Within ML-r2SCAN+rVV10 with HSE06 band edges, the cubic InP (110)/tetragonal Cu$_2$ZnSiTe$_4$ (001) heterojunction is found to have a valence-band offset (film minus the substrate) of -0.7 eV.